Estimates, from a fitted model

The tabulated ML-estimated melting point of Cu6N7 (space group R-3m) is 760 K.
At 300 K, Li3NdH6 has an ML-estimated temperature of fusion of 1119 K.